Machine-learning estimates, not calculations

[estimated r2SCAN+rVV10] Cu3Au (111)/Li2CO3 (001) interface (remark: this method failed a lab check: a work of adhesion's change between two substrates): work of interfacial separation per unit area = 0.5 J m⁻²
[estimated r2SCAN+rVV10] film of hexagonal Hf5Al3N (0001) on trigonal La2O3 (0001) (remark: this method failed a lab check: work of separation): interface separation energy = 2 J m⁻²
[estimated r2SCAN+rVV10] film of hexagonal Na3P (0001) on tetragonal SrO2 (001): interface separation energy = 0.5 J m⁻²
[estimated r2SCAN+rVV10] film of tetragonal Hf3Te2 (001) on tetragonal CoSn2 (110): interface separation energy = 0.4 J m⁻²
[estimated r2SCAN+rVV10] film of AlB2-type YbSi2 (11-20) on rutile IrO2 (101): interface separation energy = 3.2 J m⁻²
[estimated r2SCAN+rVV10] film of L12 Ni3Si (110) on tetragonal Mo5Si3 (110): interface separation energy = 5.2 J m⁻²
[estimated r2SCAN+rVV10] Pm-3n Mo3Ge(100) on P4/nmm ZrSiSe(001): interface separation energy = 1.7 J m⁻²
[estimated r2SCAN+rVV10] film of cubic ZnSe (100) on trigonal MgBe2N2 (10-11): interface separation energy = 0.6 J m⁻²